Machine-learning estimates, not calculations

InGaZnO$_{4}$ (P2/m), pair made of a Lu-for-Ga substitution and antisite Zn on the O sublattice, ordered arrangement of the alloy atoms | surrogate HSE06 | E$_{b}$ (Lu$_\text{Ga}^{×}$ + Zn$_\text{O}$′′ ⇌ (Lu$_\text{Ga}$–Zn$_\text{O}$)′′, positive = bound): 0.12 eV
wurtzite GaN (P63mc), interstitial Be next to interstitial N | ML-HSE06 | E$_{b}$ (neutral defects, positive = bound): 3.25 eV
corundum (Al$_{2}$O$_{3}$), pair made of a N-for-O substitution and a Cr interstitial defect | ML-HSE06 | E$_{b}$ (Fermi level at the valence band maximum, positive = bound): -2.27 eV
monoclinic HfO$_{2}$ (P2$_{1}$/c), pair made of a Sc-for-Hf substitution and a Ta-for-Hf substitution | surrogate HSE06 | E$_{b}$ (Fermi level at the host's own trapped hole's level, positive = bound): -0.09 eV
monoclinic ZrO2 (P21/c), Cd on Zr's site next to Ge on Zr's site | surrogate HSE06 | E$_{b}$ (neutral defects, positive = bound): 0.64 eV
β-Ga2O3 (C2/m), interstitial Cu next to interstitial N | ML-predicted HSE06 | E$_{b}$ (Cu$_\text{i}^{•}$ + N$_\text{i}^{•}$ ⇌ (Cu$_\text{i}$–N$_\text{i}$)$^{••}$, positive = bound): 0.11 eV
zinc-blende ZnSe (F-43m), pair made of an As-for-Zn substitution and a F-for-Se substitution | ML-estimated HSE06 | E$_{b}$ (neutral defects, positive = bound): 2.14 eV
HfZrO$_{4}$ (Pc), pair made of a Mg-for-Zr substitution and a Mg-for-Zr substitution, ordered arrangement of the alloy atoms | ML-estimated HSE06 | E$_{b}$ (Mg$_\text{Zr}$′′ + Mg$_\text{Zr}^{×}$ ⇌ (Mg$_\text{Zr}$–Mg$_\text{Zr}$)′′, positive = bound): 1.04 eV